Machine-learning estimates, not calculations

compound, functional, remark, work of separation [J/m²]
orthorhombic Ag₃PSe₄ (010) covered by cubic GaAs (111)B, ML-predicted r2SCAN+rVV10, -, 0.65
Cmcm ScGe(010) on R-3m BaGeF6(01-12), ML-predicted r2SCAN+rVV10, this method failed a lab check: work of separation, 0.95